Estimates, from a fitted model

# ML-estimated room-temperature thermal conductivity [W/(m K)]; ML-estimated volume per atom [Å³]; ML-estimated heat of formation [eV/atom]; ML-estimated melting point [K]; ML-estimated polycrystalline Young's modulus [GPa]
Ca3W2N6: 6.4 14.51 -1.0 1760 141
AlNd3S7Zn: 1.0 21.9 -1.9 1570 83
Ho<sub>2</sub>Lu<sub>2</sub>B<sub>2</sub>C<sub>6</sub>O<sub>21</sub>: 2.6 11.64 -2.5 1357 109
TiSbPd: 3.1 18.35 -0.64 1521 108
Hf<sub>6</sub>La<sub>3</sub>P<sub>11</sub>: 3.6 20.7 -1.4 2163 152
Li<sub>16</sub>Ge<sub>2</sub>In<sub>2</sub>Sn<sub>2</sub>O<sub>19</sub>: 3.0 10.07 -2.1 1482 126
Na3GaSe3: 1.2 25.5 -1.2 963 27.4
orthorhombic Gd<sub>3</sub>CoO<sub>6</sub> (Cmc2<sub>1</sub>): 2.6 13.47 -3.2 2184 162
LiH<sub>2</sub>ClO<sub>5</sub>: 1.4 10.12 -0.8 449 35.0
TlLaSe<sub>2</sub>: 1.1 31.3 -1.6 1462 51
KLu(CrO<sub>4</sub>)<sub>2</sub>: 3.1 15.03 -2.3 1273 53
Zr<sub>2.86</sub>N<sub>3.7</sub>O<sub>0.3</sub>: 5.3 11.27 -1.9 2566 302
AlTe<sub>3</sub>: 1.4 32.4 -0.38 924 29.0
BaBe<sub>2</sub>P<sub>2</sub>: 4.0 18.29 -0.8 1914 114
RbBa(NO<sub>2</sub>)<sub>3</sub>: 1.3 15.48 -1.1 711 30.8
SnGeO2: 3.9 16.19 -1.5 1082 74
Ca<sub>0.37</sub>Sr<sub>0.63</sub>F<sub>2</sub>: 3.8 15.17 -4.2 1575 91
Ge(Mg<sub>2</sub>S<sub>3</sub>)<sub>2</sub>: 2.1 20.3 -1.4 1451 76
MgAl<sub>2</sub>Si<sub>3</sub>O<sub>10</sub>: 6.6 12.35 -3.3 1870 181
LiGa<sub>2</sub>NaSe<sub>4</sub>: 2.2 24.3 -1.0 1021 35.5
ScTe<sub>2</sub>: 14 27.5 -1.1 1555 70
SmGaN<sub>2</sub>: 5.9 13.71 -1.2 1919 179
IrAs0.91Bi0.09: 9 16.18 -0.30 1570 193
Si<sub>3</sub>Sb<sub>4</sub>: 5.9 27.7 0.06 816 54
BaF3K: 2.4 20.4 -3.7 1324 49.2
Sr(HO)<sub>2</sub>: 8 11.96 -2.0 1016 48.4
ZrSbFe: 9 18.64 -0.59 1739 160
RbPd<sub>2</sub>RuBr<sub>8</sub>: 0.9 29.8 -0.73 638 17.2
Zn0.8Ca0.2Te: 1.6 29.4 -0.79 1330 44.4
Rb2PtO2: 2.2 18.90 -1.2 1238 73
LuAs5Pd2O16: 5.1 13.33 -1.6 1176 92
Zn<sub>0.95</sub>Be<sub>0.05</sub>Se: 7.4 22.3 -0.9 1673 78